Rough figures, taken from calculations and perturbed at random.

Here the lowest site segregation energy ΔE_seg for calcium in hexagonal close-packed cobalt at 450 K is given by approximate r²SCAN as about -1.38 eV.
Next is a PtSi/Si(100) Schottky junction, with segregated Cl (remark: this method failed its lab check), where approximate r2SCAN with HSE06 band edges puts the Schottky barrier height for holes at 0.2 eV.
For the point defect W_{Hf} in polar orthorhombic hafnium(IV) oxide (Pca21), the E_CBM - E(+2/+1) expected from approximate HSE06 is about 2.79 eV.
Based on approximate HSE06, the binding energy of the complex for Fermi energy at the conduction band edge (positive means attraction) for Sc on Ti's site next to interstitial H in tetragonal SrTiO3 (I4/mcm) (remark: sensitive to the host's soft mode; the perfect host can distort, which the reference lacks) is estimated at -0.21 eV.
For reference, the approximate HSE06 migration barrier along [0 0 1] for interstitial aluminum (Al_{i}) diffusion in germanium(IV) oxide (P42/mnm, rutile, q = +3) is about 0.04 eV.
The binding energy of the complex for Fermi energy at mid-gap (positive means attraction) that approximate HSE06 assigns to the Sc_{Si}–V_{Si} complex in 4H-carborundum (remark: Sc_Si–v_Si(-1) can rearrange into a lower defect; Sc_Si–v_Si can rearrange into a lower defect; v_Si can rearrange into a lower defect) is about -0.16 eV.
If you need the upper bound on the 3D migration barrier for interstitial carbon (C_{i}) diffusion in yttrium sesquioxide (Ia-3, bixbyite, q = -2), approximate r²SCAN gives about 1.96 eV.
The approximate r2SCAN+rVV10 data give the interfacial work of separation for orthorhombic perovskite YScO3(110) with a layered perovskite Ca3Ti2O7(110) overlayer as 2.02 J/m².
Question: For tetragonal Cu2ZnGeS4(110) contacted by tetragonal Pt2Si(100) (remark: this method failed a lab check: a barrier's change between two metals on one substrate), what is the Schottky barrier height for electrons in approximate r2SCAN+rVV10 with HSE06 band edges? Answer: 0.8 eV.
Entry for Mg in Ir at 850 K: approximate r²SCAN lowest site segregation energy ΔE_seg = about -0.88 eV.
Method: approximate HSE06; property: binding energy of the complex for neutral pair from neutral constituents (positive means attraction); structure: the La_{Zr}–V_{O} complex in monoclinic zirconium(IV) oxide (P21/c); value: 4.19 eV.
In approximate r2SCAN (VASP, relaxed), the change in electron Schottky barrier height associated with As for Si in plane 2 (site 1, with 1 Ge and 3 Si as neighbours) at a contact of amorphous Ti0.62(Si,Ge)0.38 on Si0.5Ge0.5, sample 3 is -0.09 eV.
